A fitted model's guesses for materials that may not exist (not calculations):

| Compound | Symmetry | Theory | Plasma frequency ωp [eV] |
|---|---|---|---|
| intermetallic ScAl3Pd3Au6 | No. 194 | ML-r2SCAN | 4.5 |
| ytterbium manganese germanide (YbMnGe) | No. 189 | ML-r2SCAN | 1.1 |
| Nb6Mo6AsSe3 | No. 119 | ML-r2SCAN | 3.6 |
| SnAsSe3 | No. 11 | ML-r²SCAN+rVV10 | 2.2 |